Crystal, Space group, Method, Elastic constant (C12) [GPa]
Ca4Cu3Ni2Rh3, R-3m, ML-DFT (r2SCAN), 77
N18H18Bi2I6Se4, P-1, ML-r2SCAN+rVV10, 12